Estimates, from a fitted model

# ML-estimated formation enthalpy [eV/atom]; ML-estimated bulk modulus [GPa]; ML-estimated characteristic Debye temperature [kelvin]; ML-estimated thermal conductivity k [W/(m K)]
Pb2YCl | -1.1 50 150 17.4
K4FeO3 | -1.5 39 270 2.01
CeEuMoO6 | -3.1 110 350 2.74
Nd2Bi (I4/mmm) | -0.9 56 190 5.9
Cr0.99Mn0.01O2 | -2.1 240 730 12.6
ScTb2 | -0.09 44 200 8.4
Na3MoP3 | -0.48 28 270 2.36
CoPt2O5 | -0.8 170 350 10.2